Formula	Space group	Case	Method	Remark	Result
a-ZrHfZnOx (Zr:Hf:Zn = 60:26:14)	-	-	ML-r2SCAN+rVV10	a learned potential made the glass	elastic modulus 137 GPa
Au₂Na₂K	P4₂/mnm	-	ML-r2SCAN meta-GGA	-	E_form -0.25 eV atom⁻¹
Bi₃AgZr₅	P6₃/mcm	Ag vacancy (V(Ag)) diffusion, path: the easiest	ML-r2SCAN+rVV10 on a learned potential's paths	-	E_m 1.40 eV
GaN/MgZnO (Mg fraction 0.375) heterostructure (substrate: Cd₀.₁₂₅Zn₀.₈₇₅O(0001))	-	-	ML-HSE06+SOC	this method failed a lab check	conduction band offset ΔE_c (positive if lower in the first layer) 0.23 eV
InAlP (In fraction 0.875)/InGaAs (In fraction 0.5) heterostructure (substrate: ZnTe(001))	-	-	ML-HSE06+SOC	this method failed a lab check	valence band offset ΔE_v (positive if lower in the second layer) -0.42 eV
HgGdCsSe₃	Cmcm	-	ML-HSE06 hybrid DFT	-	high-frequency dielectric constant 5.51
Ba₂GeTe₂Se₂	P2₁/m	substitutional Sb impurity at the Ge site (Sb(Ge)), at the defect's most favorable μ limit	ML-r2SCAN+rVV10 with HSE06 band edges	further charges may be stable	formation energy ΔE_f with the Fermi level at the center of the bandgap 0.83 eV
monolayer ZrSe₃/Bi(0001) interface	-	-	ML-r2SCAN+rVV10 with HSE06 band edges	this method failed a lab check	electron injection barrier 0.41 eV
monolayer MoSe2 on Cu3Au(111)	-	-	ML-r2SCAN+rVV10 with HSE06 band edges	this method failed a lab check	electron injection barrier 0.63 eV
IrRh₄Zr	P4/mmm	-	ML-r2SCAN meta-GGA	-	E_form -0.43 eV atom⁻¹
MnLaTe₂	P3m1	-	ML-r2SCAN+rVV10	without LO-TO splitting	highest phonon wavenumber at q = 0 (without LO–TO splitting) 179 cm-1
SnLu₂Te	P-31m	-	ML-HSE06 hybrid DFT	-	predicted energy band gap 0.00 eV